Properties predicted by machine learning (not simulated directly).

When monoclinic Mg$_3$Te$_2$S (space group Cc, No. 9) (at a temperature of 300 K) is calculated with ML-r2SCAN+rVV10, the lattice thermal conductivity (c) is 7.5 W/(m K).
We ran ML-r2SCAN on monoclinic ScGeTe$_3$ (space group Pm, No. 6) and found that its interband ε2 (0.75 eV) is 6.8.
When BaSrIrO6 (space group P312) is calculated with ML-r2SCAN+U and HSE06, the largest thickness coupling k2 is 0.83 %.
When tetragonal KLi$_2$LaN$_2$ (space group I4/mmm, No. 139) is calculated with ML-r2SCAN+SOC, the valence spin splitting is 0.00 meV.
We ran ML-r2SCAN+rVV10 on orthorhombic Y$_4$SbP$_3$ (space group Amm2, No. 38) and found that its cohesive energy with spin-orbit coupling is 5.51 eV/atom.
When orthorhombic Sc$_2$Ni$_4$Ir$_2$C (space group Aea2, No. 41) is calculated with ML-r2SCAN, the interband ε2 (1 eV) is 39.2.
When trigonal Ca$_{11}$Sb$_3$Pd$_3$Pt$_6$ (space group P$\bar{3}$m1, No. 164) is calculated with ML-r2SCAN, the elastic constant (C13) is 42 GPa.
We ran ML-r2SCAN on Mg7GaAu12 (space group Pmmn) and found that its interband ε2 (2 eV) is 12.3.
When tetragonal Sr$_3$Al$_5$Co$_{10}$Mo$_3$ (space group I4/mmm, No. 139) is calculated with ML-r2SCAN, the magnetic moment is 0.001 μB/atom.
We ran ML-r2SCAN on hexagonal BaZnOTe (space group P6$_3$mc, No. 186) and found that its electron mass (along c) is 0.60 m_e.
We ran ML-r2SCAN on triclinic Na$_4$Sr$_3$Ge$_2$N$_6$ (space group P$\bar{1}$, No. 2) and found that its hole polaron binding is 180 meV.
We ran ML-r2SCAN on monoclinic La$_4$Ti$_2$AlIr$_3$Au (space group P2$_1$/m, No. 11) and found that its interband ε2 (0.5 eV) is 67.